# A fitted model's guesses for real and hypothetical materials (not simulated directly)

With ML-r2SCAN with HSE06's shift, we obtain for amorphous Ge58Si18Te24 (remark: a learned potential made the glass; this method failed a lab check) a predicted Tauc-plot optical bandgap of 0.53 eV.
With ML-r2SCAN with HSE06's shift, we obtain for melt-quenched amorphous Al2O3-HfO2-TiO2 (24.8 mol% HfO2 and 20.2 mol% TiO2, balance Al2O3) (remark: a learned potential made the glass; this method failed a lab check) a predicted Tauc-plot optical bandgap of 4.38 eV.
Calculations on a-Si–B–O–N (30.4 at.% Si, 4.9 at.% B, 57.5 at.% O and 7.1 at.% N) with ML-r2SCAN with HSE06's shift (remark: a learned potential made the glass; this method failed a lab check) yield a predicted Tauc-plot optical bandgap of 6.44 eV.
Calculations on amorphous As29Ge42Te29 with ML-r2SCAN with HSE06's shift (remark: a learned potential made the glass; this method failed a lab check) yield a predicted Tauc-plot optical bandgap of 0.41 eV.
Calculations on melt-quenched amorphous Si0.62Y0.33Ta0.05O1.01N0.57 with ML-r2SCAN with HSE06's shift (remark: a learned potential made the glass; this method failed a lab check) yield a predicted Tauc-plot optical bandgap of 4.36 eV.
With ML-r2SCAN with HSE06's shift, we obtain for melt-quenched amorphous Al0.88Hf0.12O0.55N0.67 (remark: a learned potential made the glass; this method failed a lab check) a predicted Tauc-plot optical bandgap of 4.08 eV.
Calculations on melt-quenched amorphous Se73Te21Ge6 with ML-r2SCAN with HSE06's shift (remark: a learned potential made the glass; this method failed a lab check) yield a predicted Tauc-plot optical bandgap of 1.12 eV.
With ML-r2SCAN with HSE06's shift, we obtain for melt-quenched amorphous Te64Ge30S6 (remark: a learned potential made the glass; this method failed a lab check) a predicted Tauc-plot optical bandgap of 0.56 eV.